About these data: all values are estimated by a machine-learned model of the named method and are neither calculated nor measured. Some random noise has been added.

Modelling a layer of TiN (001) on a substrate of RuSi (110) with Cl at a dose of 5.6e14 cm^-2 sandwiched between them (remark: this method has passed no lab check, and failed one on pairs that react) with ML-r²SCAN+rVV10, one finds that the work of adhesion (energy per area to part the interface into relaxed surfaces, leaving the impurity where the energy is lower) is about 0.82 J m-2.
The ML-r²SCAN data give the segregation energy (dopant energy at the best interface site minus that inside the semiconductor) for an interface between Au2Ga (relaxed from COD 1510410) and Si (110) containing substitutional Te on the Si site (remark: an idealized interface) as about -1.8 eV.
ML-r²SCAN | substitutional Sb on the Ge site in the interfacial region of NiGe (MnP type)/Ge (100) (remark: an idealized interface) | dopant segregation energy (positive if the dopant prefers the semiconductor interior to every interface site) | -1.4 eV
The interface segregation energy that ML-r²SCAN assigns to Cr at an interstitial site at the boundary between Ge (100) and a film of ErSi (remark: an idealized interface) is about -1.90 eV.
ML-r²SCAN predicts the segregation energy for a single N atom replacing Ge at the Ge (111) face beneath a layer of Ca5Si3 (remark: an idealized interface) to be -1.1 eV.
With the ML-HSE06 functional, the binding energy of the complex (> 0 is attractive) for neutral defects for Ru on Ge's site next to S on Ge's site in diamond-cubic Ge (Fd-3m) works out to 1.5 eV.
In the case of C49-structured TiSi2 (010) coated with Au (111), with 7.2 Si atoms per square nanometre at the boundary (remark: this method has passed no lab check, and failed one on pairs that react), the work of separation (relaxed separated slabs minus the joined interface, per unit area, with the impurity on its preferred side) from ML-r²SCAN+rVV10 is 2.0 J m-2.
Within ML-r²SCAN, the interface segregation energy for substitutional Sn at the interface between TiNi3 and Si (111) (remark: an idealized interface) comes to about -0.8 eV.
The ML-r²SCAN+rVV10 result for the relaxed interfacial work of separation of the Bi (0001)-on-BaO-ended BaTiO3 (001) interface carrying 5.4 atoms of S per square nanometre (remark: this method failed a lab check: a work of adhesion's change between two substrates) is 0.40 J m-2.
